Surrogate-model predictions

Compound & Method & Remark & Result \\
\hline
film of α-Ti3SiC2 (0001) on orthorhombic ScGe2 (010) & ML-estimated r2SCAN+rVV10 & - & work of interfacial separation 4.7 J/m² \\
P63/mmc PtSb(10-10) on R-3m PdCoO2(01-12) & ML-estimated r2SCAN+rVV10 & - & work of interfacial separation 1.1 J/m² \\
film of monoclinic Mg3P2O8 (011) on HfO2 (011) [Pbca] & ML-estimated r2SCAN+rVV10 & - & work of interfacial separation 1.6 J/m² \\
film of cubic LaNi2 (111) on cubic LaPd3 (111) & ML-estimated r2SCAN+rVV10 & - & work of interfacial separation 2.3 J/m² \\
film of cubic LaRu2 (111) on rutile RuO2 (101) & ML-estimated r2SCAN+rVV10 & - & work of interfacial separation 3.2 J/m² \\
film of monoclinic CuAl (10-1) on tetragonal PbClF (001) & ML-estimated r2SCAN+rVV10 & this method failed a lab check: work of separation & work of interfacial separation 0.5 J/m² \\
film of cubic Ti2C (111) on cubic PtAl (111) & ML-estimated r2SCAN+rVV10 & - & work of interfacial separation 4.6 J/m² \\
P63/mmc Sr(0001) on P-3m1 CaZn2As2(0001) & ML-estimated r2SCAN+rVV10 & this method failed a lab check: work of separation & work of interfacial separation 1.5 J/m² \\
film of cubic NbC (100) on tetragonal Ag2BaGeS4 (001) & ML-estimated r2SCAN+rVV10 & this method failed a lab check: work of separation & work of interfacial separation 0.8 J/m² \\
film of hexagonal Ti2InN (0001) on rhombohedral As (0001) & ML-estimated r2SCAN+rVV10 & - & work of interfacial separation 2.8 J/m² \\
film of Mn5Si3-type Y5Si3 (0001) on fcc Ag (110) & ML-estimated r2SCAN+rVV10 & - & work of interfacial separation 2.5 J/m² \\
TiAl(101) on LaPO4(001) (monazite structure) & ML-estimated r2SCAN+rVV10 & this method failed a lab check: a work of adhesion's change between two substrates & work of separation (WoS) 1.1 J/m² \\
film of cubic ZrO2 (110) on tetragonal AlGaAs2 (100) [zincblende (110)] & ML-estimated r2SCAN+rVV10 & - & work of interfacial separation 1.3 J/m² \\
Fm-3m ThN(110) on R3c BiAlO3(11-20) & ML-estimated r2SCAN+rVV10 & this method failed a lab check: work of separation & work of interfacial separation 3.8 J/m² \\
film of C15 LuIr2 (111) on hexagonal PbI2 (0001) & ML-estimated r2SCAN+rVV10 & this method failed a lab check: work of separation & work of interfacial separation 1 J/m² \\
film of orthorhombic PbZrO3 (100) on tetragonal InGaAs2 (100) [zincblende (110)] & ML-estimated r2SCAN+rVV10 & - & work of interfacial separation 0.7 J/m² \\